These calculated values have been blurred a little, so none is exact

{"compound": "4H-SiC", "system": "pair made of S substituting for C and S substituting for C", "method": "approximate HSE06", "binding energy Eb ((S_C-S_C)[2+] from S_C[+] + S_C[+], isolated defects minus complex) [eV]": 0.08}
{"compound": "monoclinic HfO2", "system": "Fe diffusing interstitially, 3+ charge state, unpaired electrons: 3", "method": "approximate r2SCAN", "remark": "If the spin changes on the way, to 5 unpaired electrons, the barrier in r2SCAN could be as low as 3.09 eV; If the spin changes on the way, to 5 unpaired electrons, the barrier in HSE06 could be as low as 2.86 eV", "Em (3D) [eV]": 3.63}